About these data: all values are estimated by a machine-learned model of the named method and are neither calculated nor measured. Some random noise has been added.

Question: For La5Si3 on Ge(111) with P on a host lattice site at the interface (remark: an idealized interface), what is the dopant segregation energy (best interface site relative to the semiconductor interior, negative if the interface is preferred) in estimated r2SCAN? Answer: -1.3 eV.
For the dopant segregation energy (positive if the dopant prefers the semiconductor interior to every interface site) for NiSi2 (fluorite type) on Si(110) with an extra Ru atom between lattice sites at the interface (remark: an idealized interface), the estimated r2SCAN value is -2.0 eV.
Note that the estimated r2SCAN interfacial segregation energy (energy at the preferred interface site, taking the semiconductor interior as zero) for an interface between Gd and SiGe(110) containing interstitial Ti (remark: an idealized interface) is about -3.6 eV.
For the best-site segregation energy (interface minus semiconductor interior) for a single Cl interstitial at the interface of Si(001) with an overlayer of YGe (remark: an idealized interface), the estimated r2SCAN value is -3.14 eV.
Within the estimated r2SCAN approximation, the dopant segregation energy (best interface site relative to the semiconductor interior, negative if the interface is preferred) for a single Ti interstitial at the interface of Ge(110) with an overlayer of CaGe (remark: an idealized interface) takes the value about -0.7 eV.
In this work, the segregation energy (energy change on moving the dopant from inside the semiconductor to its most stable interface site) for As on a host lattice site sitting between the Re film and the Si(001) surface (remark: an idealized interface) at the estimated r2SCAN level is about -1.38 eV.
Estimated interface segregation energy for a substitutional Te atom at the interface between NbH2 and Si(110) (remark: an idealized interface) (estimated r2SCAN): about -1.8 eV.
For As on the Ge sublattice in the interfacial region of Sr (fcc)/Ge(111) (remark: an idealized interface), the bulk-to-interface transfer energy (dopant energy at the best interface site minus that in the semiconductor) at the estimated r2SCAN level of theory is -1.1 eV.
Q: What is the estimated r2SCAN interface segregation energy (lowest-energy interface site minus semiconductor bulk site) for Sn on a host lattice site at an interface site in the Nb/SiGe(001) stack (remark: an idealized interface)? A: -0.17 eV.
Turning to the MoN/Si(001) heterointerface hosting substitutional Bi on the Si site (remark: an idealized interface), the estimated r2SCAN interface segregation energy (lowest-energy interface site minus semiconductor bulk site) amounts to -0.5 eV.
For the interfacial segregation energy (energy at the preferred interface site, taking the semiconductor interior as zero) of Ga on the Si sublattice at the interface between Pd and Si(001) (remark: an idealized interface), estimated r2SCAN yields -1.1 eV.
The predicted segregation energy (minimum dopant energy over interface sites minus its energy within the semiconductor) for substitutional Sb where Zr2Ag meets Ge(001) (remark: an idealized interface), using estimated r2SCAN, is -1.09 eV.
The value we adopt for the estimated r2SCAN segregation energy (final minus initial energy as the dopant leaves the semiconductor interior for the best interface site) of the B_i defect at the buried interface of V3Ge-covered Si(110) (remark: an idealized interface) is about -3.29 eV.
For a single Al interstitial at the interface of Hf2Si (CuAl2 type) on Ge(001) (remark: an idealized interface), the dopant segregation energy (positive if the dopant prefers the semiconductor interior to every interface site) at the estimated r2SCAN level of theory is -3.0 eV.
Result for the Bi_Ge substitutional defect where V3Pd (relaxed from COD 1523039) meets Ge(110) (remark: an idealized interface), estimated r2SCAN level, segregation energy per dopant atom: -1.50 eV.
Density functional theory with estimated r2SCAN puts the best-site segregation energy (interface minus semiconductor interior) for Pt at an interstitial site at the junction of W and Si(111) (remark: an idealized interface) at about -2.27 eV.
